Estimates, from a fitted model

Columns: ML-estimated elastic constant C13 [GPa]; ML-estimated average volume per atom [Å³]; ML-estimated Hill shear modulus [gigapascals]; ML-estimated Vickers hardness [GPa]; ML-estimated formation enthalpy [eV/atom]
F12GeMg4 is 52, 11.3, 48.8, 4.37, -3.6
SrPbI6 (strontium lead iodide) is 9.6, 44, 6.6, 0.58, -1.0
Be2Si0.8Ge0.2O4 is 107, 8.9, 99, 14.6, -3.0
NbInS4 (niobium indium sulfide) is 24.0, 22, 22.7, 2.77, -0.9
PCo2Si2 is 113, 12.3, 97, 11.7, -0.45
Zr0.9Ce0.1O2 (zirconium cerium oxide) is 79, 11.8, 79, 11.3, -3.8
GaSbS4 is 18.1, 25, 13.4, 1.95, -0.47
CsAs0.68Sb0.32F6 (space group No. 148) is 4.71, 17.6, 6.0, 1.03, -2.6
disodium cyanamide (space group No. 139) is 30.6, 13.7, 17.9, 1.66, -0.51
Fe-Os compound Fe0.3Os0.7 is 195, 13.3, 212, 6.1, 0.05
Cr2NaBiO8 is 37.2, 13.5, 26.9, 3.62, -1.7
CoCl3 is 13.5, 21, 13.6, 1.76, -0.9
ScCu2Ni3 is 102, 12.9, 66, 5.7, -0.29
LaPdBr is 31.1, 27, 17.3, 2.20, -1.5